compound & symmetry & method & result \\
\hline
Pd3Sc & No. 221 & ML-r2SCAN, quasi-harmonic to first order & r²SCAN orientation-averaged coefficient of linear thermal expansion at 300 K 12.2 10⁻⁶/K \\
C32H24Br4N8O10Zn & No. 2 & ML-r2SCAN & direction-averaged coefficient of linear thermal expansion (CLTE) at 300 K 18.9 10⁻⁶/K \\
AlC6Sc2 & No. 139 & ML-r2SCAN & direction-averaged coefficient of linear thermal expansion (CLTE) at 300 K 9.9 10⁻⁶/K \\
Al2CTa6 & No. 225 & ML-r2SCAN, quasi-harmonic to first order & r²SCAN orientation-averaged coefficient of linear thermal expansion at 300 K 5.9 10⁻⁶/K \\
Fe4Ge4Ta & No. 62 & ML-r2SCAN & direction-averaged coefficient of linear thermal expansion (CLTE) at 300 K 12.2 10⁻⁶/K \\
Ho3CoSb2MoO12 & P-1 & ML-r2SCAN & direction-averaged coefficient of linear thermal expansion (CLTE) at 300 K 8.5 10⁻⁶/K \\
CuPd4 & No. 65 & ML-r2SCAN, quasi-harmonic to first order & r²SCAN orientation-averaged coefficient of linear thermal expansion at 300 K 12.6 10⁻⁶/K \\
Au3Fe & No. 136 & ML-r2SCAN & direction-averaged coefficient of linear thermal expansion (CLTE) at 300 K 16.6 10⁻⁶/K \\
PdSbY & No. 216 & ML-r2SCAN, quasi-harmonic to first order & r²SCAN orientation-averaged coefficient of linear thermal expansion at 300 K 10.8 10⁻⁶/K \\
B3Ga9Sb13Zn & No. 225 & ML-r2SCAN+rVV10 & direction-averaged coefficient of linear thermal expansion (CLTE) at 300 K 8.0 10⁻⁶/K \\
Sc5Zn4In & P4/mmm & ML-r2SCAN, quasi-harmonic to first order & r²SCAN orientation-averaged coefficient of linear thermal expansion at 300 K 13.0 10⁻⁶/K \\
AuSiY2 & No. 11 & ML-r2SCAN & direction-averaged coefficient of linear thermal expansion (CLTE) at 300 K 10.8 10⁻⁶/K \\